SiGe (110) with a TiNi2Ga overlayer by ML-r2SCAN with HSE06 band edges (remark: this method failed a lab check) → barrier height Φ_Bn 0.5 eV
amorphous Si0.88Al0.12OxNy (N/(N+O) = 0.88) by ML-r2SCAN+rVV10 (remark: a learned potential made the glass) → mass per unit volume 3.0 g/cm^3
Y2Zn3PtTi4 intermetallic in P-4m2, No. 115 by ML-DFT (r2SCAN) → E_form -0.4 eV per atom
PrDy3 in I4/mmm, (112) surface by ML-DFT (r2SCAN) → vacuum work function 3.3 eV
cubic Y2O3 (110)/cubic SnTe (110) by ML-r2SCAN+rVV10 with HSE06 band edges → VBO (film relative to the substrate) -3.5 eV
ordered Cd0.5Zn0.5P2 in Pc, No. 7 by ML-r2SCAN+rVV10 → K_0 71 GPa
Na2OsBr6 in P21/c by ML-r2SCAN+rVV10 → hole effective mass 5 m_e
TiAl(101) on NaTaO3(010) (orthorhombic perovskite structure) by ML-r2SCAN+rVV10 with HSE06 band edges → barrier height Φ_Bn 0.0 eV
PbZr0.25Sn0.75O3/SrHfO3 interface grown on LaAlO3(001) by an ML model of a dielectric-dependent hybrid with spin–orbit coupling (remark: this method failed a lab check) → CBO (second layer relative to the first layer) 1.9 eV
Lu2MgTaO5N in P21, No. 4, Lu–N exchange defect, charge: 0 by ML-DFT (r2SCAN) → defect formation energy E_form of a closely spaced antisite pair 9.2 eV
CsCeP2As6 in P21/c by ML-r2SCAN+rVV10 → elastic shear modulus 14 GPa
Sc6Zn5Rh7Au16 intermetallic in Cc, No. 9 by ML-DFT (r2SCAN) → ω_p 2.8 eV
Rb2SiO4S in F-43m, No. 216 by ML-DFT (r2SCAN) (remark: without LO-TO splitting) → highest phonon wavenumber at q = 0 (without LO–TO splitting) 1140 cm-1
AlN (10-10) with a ZrH overlayer by ML-r2SCAN with HSE06 band edges (remark: this method failed a lab check) → barrier height Φ_Bn 2.3 eV
LaZrCo intermetallic in P4/nmm, No. 129, (112) facet by ML-DFT (r2SCAN) → specific surface energy 1.2 J/m^2
Mn in P4132, No. 213, dilute limit of Al doping by ML-DFT (r2SCAN) → heat of solution ΔH_sol from the pure element -0.7 eV
cubic SmRh (110) on an orthorhombic PbO (100) substrate by ML-r2SCAN+rVV10 with HSE06 band edges (remark: this method failed a lab check; 4f levels left out) → barrier height Φ_Bn 0.3 eV
Ra2CaSb7Pd15 in P-3, No. 147 by ML-DFT (r2SCAN) → ω_p 2.8 eV
LiBTeO5 in Cc, No. 9 by ML-DFT (r2SCAN) → E_form -1.7 eV per atom
diamond (111) with an YSe overlayer by ML-r2SCAN with HSE06 band edges (remark: this method failed a lab check) → barrier height Φ_Bn 4.2 eV
InGaN (In content 18.75%)/GaAs interface grown on GaN(0001) by ML-HSE06 with spin–orbit coupling (remark: this method failed a lab check) → VBO (first layer relative to the second layer) -0.6 eV
Pd4Cu intermetallic in R-3m, No. 166 by ML-DFT (r2SCAN) → E_form 0.0 eV per atom
Bi2Se3 monolayer/Cu3Au (111) interface by ML-r2SCAN+rVV10 → unrelaxed W_sep 0.9 J/m^2
amorphous As33S39Se15Te13 by an ML model of a learned potential → density (d) 3.7 g/cm^3